ML-r2SCAN gives Ge1 H1 Na2 (P6_3/mmc) a formation energy of -0.2 eV per atom. ML-r2SCAN+rVV10 with HSE06 band edges gives tetragonal TiSb2(110)/cubic K2Pt(111) (remark: this method failed a lab check) a barrier height ΦBn of 0.8 eV. ML-r2SCAN+U predicts that Ac2 Al1 Fe1 O6 (R-3) has an estimated electronic band gap of 2.7 eV. ML-r2SCAN+U predicts that the neutral point defect V_O in Mn1 O4 Ti2 (P2_1/c) (O-rich limit) has an E_f of 5.8 eV. ML-r2SCAN gives calcium in copper at 750 K a Gibbs free energy of grain boundary segregation of -1.3 eV. an ML model of a dielectric-dependent hybrid with spin–orbit coupling predicts that the β-(Al0.375Ga0.625)2O3/β-(In0.125Ga0.875)2O3 heterojunction, strained to β-Al1.25In0.5Ga0.25O3 (−201) (remark: this method failed a lab check) has a conduction band offset of β-In0.25Ga1.75O3 with respect to β-Al0.75Ga1.25O3 of -0.6 eV. ML-r2SCAN predicts that an Ag2 Cu3 Pd2(1 1 0) slab (Fmm2) has a work function φ of 4.6 eV. ML-r2SCAN predicts that Co2Si on F-terminated diamond(111) has an energy per unit interface area of -3.4 J/m^2.